Estimated by a model fitted to DFT

Task: estimate the estimated HSE06 result for the 1NN complex of one Se atom in place of a host O atom with a single Co interstitial in monoclinic HfO2.
Answer: binding energy of the +2 complex 0.34 eV